Estimated by a model fitted to DFT

According to estimated HSE, a scandium–vacancy defect pair (Sc_Ga–V_As) in zinc-blende gallium monoarsenide (F-43m, cubic) (remark: shallow levels aren't counted) has an ε(+/-) − E_v of 0.72 eV.
At the surrogate HSE level, an iodine–hydrogen defect pair (I_O–H_i) in monoclinic gallium sesquioxide (remark: shallow levels aren't counted) shows an ε(3+/2+) − E_v of 0.33 eV.
At the estimated HSE level, a molybdenum–vacancy defect pair (Mo_B–V_B) in cubic boron monoarsenide (remark: shallow levels aren't counted) shows an ε(0/-) − E_v of 1.17 eV.
According to surrogate HSE, a nitrogen–manganese defect pair (N_O–Mn_i) in ferroelectric orthorhombic hafnium(IV) oxide (remark: shallow levels aren't counted) has an ε(2-/3-) − E_v of 5.78 eV.
According to surrogate HSE, a boron–chlorine defect pair (B_N–Cl_N) in h-boron nitride (P63/mmc, hexagonal) (remark: shallow levels aren't counted) has an ε(2+/+) − E_v of 1.33 eV.
According to ML-HSE, a niobium–tin defect pair (Nb_Si–Sn_Si) in beta-trisilicon tetranitride (remark: shallow levels aren't counted) has an ε(2-/3-) − E_v of 5.22 eV.
At the ML-HSE level, a hafnium–hafnium defect pair (Hf_Ga–Hf_Ga) in wurtzite gallium mononitride (remark: shallow levels aren't counted) shows an ε(2+/+) − E_v of 2.99 eV.
At the surrogate HSE level, a titanium–manganese defect pair (Ti_Zn–Mn_i) in wurtzite zinc monoxide (remark: shallow levels aren't counted) shows an ε(3+/2+) − E_v of 1.01 eV.
According to estimated HSE, Al on O's site next to Sn on Al's site in rhombohedral LaAlO3 (R-3c) (remark: shallow levels aren't counted) has an ε(+/0) − E_v of 3.26 eV.
At the estimated HSE level, an arsenic–potassium defect pair (As_Si–K_i) in low quartz (silicon(IV) oxide) (remark: shallow levels aren't counted) shows an ε(+/0) − E_v of 3.02 eV.
According to ML-HSE, a molybdenum–cobalt defect pair (Mo_La–Co_i) in hexagonal lanthanum sesquioxide (remark: shallow levels aren't counted) has an ε(2+/+) − E_v of 3.66 eV.
According to estimated HSE, a boron–chlorine defect pair (B_Si–Cl_N) in sinoite (disilicon dinitride oxide) (remark: shallow levels aren't counted) has an ε(-/3-) − E_v of 6.55 eV.